# A fitted model's guesses for real and hypothetical materials (not simulated directly)

Sr₂GaGe [Amm2], Sr diffusing interstitially, path: the easiest by ML-r2SCAN on a learned potential's paths -> E_m 0.31 eV
Ca₆ScY₂Ir₃O₁₈ [P3̄1m] by ML-r²SCAN -> shear modulus 63 GPa
BaSrLa₄Ti₂N₈ [P4₂/m] by ML-r²SCAN -> estimated energy band gap 1.44 eV
yttrium orthovanadate [Pnc2] by ML-HSE06 -> high-frequency dielectric constant 4.51
Ca9Sn3O [P21/m], neutral O vacancy, O-rich by ML-r²SCAN -> defect formation energy 6.42 eV
P2₁3 CoSi(100)/C2/c Ta₂O₅(100) by ML-r2SCAN+rVV10 (remark: this method failed a lab check) -> separation work 1.21 J/m^2
Fm-3m Al(110) on Fm-3m SrSe(100) by ML-r2SCAN+rVV10 (remark: this method failed a lab check) -> separation work 0.57 J/m^2
Ag₂NiScF₇ [Imm2] by ML-HSE06 -> high-frequency dielectric constant 2.47
Pbcn AlTaO₄(001)/R3̄m KLuSe₂(0001) by ML-r2SCAN+rVV10 (remark: this method failed a lab check) -> separation work 0.32 J/m^2
Cd2CrOs [P4/mmm] by ML-r²SCAN -> estimated energy band gap 0.00 eV
C₁₂H₁₀I₃N₂In [P1̄] by ML-r2SCAN+rVV10 -> electron band mass 6.1 m0
WMo₂CuB₃ [Cmcm], neutral v_Cu, Cu-rich by ML-r²SCAN -> defect formation energy 0.91 eV
BaY₂Si₂O₇F₂ [P1̄], La_Ba by ML-HSE06 (remark: further charges may be stable) -> (0/+) level relative to the valence band maximum 5.76 eV
NaGeBO₄ [Pca2₁] by ML-r²SCAN -> compression modulus 84 GPa
Nb₂NSe [P6₃/mmc] by ML-r²SCAN (remark: without LO-TO splitting) -> highest optical phonon frequency at Γ 550 cm^-1
Cs₂TlKBr₆ [Fm3̄m] by ML-r2SCAN+rVV10 -> m_h* 2.33 m0
PrY₆Ge₅Ir₂ [I4/mmm] by ML-r²SCAN -> compression modulus 87 GPa
La(SH)₂Br [P2₁/m] by ML-r²SCAN -> m_h* 1.12 m0
strontium germanate(001) slab [Pnma] by an ML model of the study of adsorption in HSE06 (starting from r2SCAN's structures) -> E_ads of OH (HSE06) 1.55 eV
YZn6Pd2Rh3 [Cm], Pd migration by the vacancy mechanism, path: the easiest by ML-r2SCAN on a learned potential's paths -> E_m 1.50 eV
Ac₂Cu₂O₅ [Pbam] by ML-r2SCAN+U -> compression modulus 135 GPa
F4̄3m InSb(110) covered by P2₁/c Pd₇Se₂(001) by ML-r2SCAN+rVV10 with HSE06 band edges (remark: this method failed a lab check) -> barrier height Φ_Bn -0.10 eV
ZnPd2AuO6 [Cmmm] by ML-r²SCAN -> compression modulus 190 GPa
Zr₄CuGe₃S₆O₄ [R3̄m] by ML-HSE06 -> estimated energy band gap 0.00 eV